The numbers that follow are not calculations or measurements: all are machine-learned estimates of what the specified method would give. Some random noise has been added.

Here the pairing energy for neutral defects (positive if bound) for the complex formed by a missing nitrogen atom and a germanium substitutional on boron in h-BN (P6_3/mmc, no. 194) is given by ML-HSE as about 4.5 eV.
The table lists the ML-r²SCAN interface segregation energy for a substitutional Bi atom at the Ge(110) face beneath a layer of VGe2 (remark: an idealized interface) as -1.41 eV.
For the pair binding energy (energy released on pairing) for neutral defects for the manganese-manganese pair (Mn_i–Mn_Si) in elemental silicon-I, the ML-HSE value is about 2.5 eV.
For the TiN(001)/sinoite-structured Si2N2O(110) boundary decorated with B at 2.4 atoms per nm² (remark: this method failed its lab check), the ML-r²SCAN+rVV10 work of separation (relaxed separated slabs minus the joined interface, per unit area, with the impurity on its preferred side) is 2.0 J m⁻².
The table lists the ML-HSE pairing energy (energy released on pairing) for neutral defects for the lanthanum–hydrogen complex (La_Y–H_O) in cubic yttrium(III) oxide (Ia-3, cubic) as -0.1 eV.
According to ML-HSE, the binding energy (positive if they attract) (between neutral defects) for a complex of a carbon dopant on a silicon site and hydrogen in an interstitial position in zinc-blende Si$_{0.5}$Ge$_{0.5}$ (F$\bar{4}$3m, compositionally ordered alloy) equals 1.5 eV.
Note that the ML-HSE binding energy (positive if they attract) (between neutral defects) for Ti on Zr's site next to interstitial N in HfZrO4 (Pc, an ordered alloy) is 0.9 eV.
Checked the ML-HSE association energy (positive if bound) for neutral pair from neutral constituents for a F–C defect pair (F_S–C_i) in 2H-tungsten disulphide (P63/mmc) and got about 2.62 eV.
Within ML-HSE, the pairing energy (positive means attraction) for neutral pair from neutral constituents for the vacancy–Pt complex (V_Al–Pt_Al) in alpha-Al2O3 comes to 2.5 eV.
The table lists the ML-HSE binding energy of the complex (neutral defects, energy released on pairing) for a Pd–Ru defect pair (Pd_Si–Ru_i) in Si as about 2.0 eV.
What does ML-r²SCAN give for the segregation energy of the Yb3Ge5 (AlB2 type with ordered vacancies)/SiGe(001) heterointerface hosting the S_i defect (remark: an idealized interface)? -5.3 eV.
The value we adopt for the ML-r²SCAN+rVV10 interfacial work of separation (both surfaces relaxed, impurity retained by the one that binds it more strongly) of a layer of Ag(111) on a substrate of ZrO2(-111) (baddeleyite type) with 3.8 O atoms per square nanometre sandwiched between them (remark: this method failed a lab check: a work of adhesion's change between two substrates) is 1.37 J m⁻².
For the relaxed separation energy per unit area for the Au(001)/bixbyite-structured Sc2O3(110) boundary decorated with a sheet density of 6.6e14 Cl atoms per cm² (remark: not checked against measurements), the ML-r²SCAN value is 0.4 J m⁻².
The predicted E_b for neutral pair from neutral constituents (isolated defects minus complex) for a pair made of interstitial tungsten and interstitial hafnium in Si, using ML-HSE, is about 0.86 eV.
The ML-r²SCAN interfacial segregation energy (energy at the preferred interface site, taking the semiconductor interior as zero) for an interface between BaSi (relaxed from COD 2311051) and Si(001) containing substitutional In (remark: an idealized interface) is about -2.03 eV.
Question: For Ag on W's site next to Cl on S's site in 2H-WS2 (P63/mmc), what is the binding energy (positive if they attract) (between neutral defects) in ML-HSE? Answer: about 1.58 eV.
Entry for H_i–Ta_Si in Si-I: ML-HSE binding energy for neutral pair from neutral constituents (energy cost of separating the pair) = 1.50 eV.
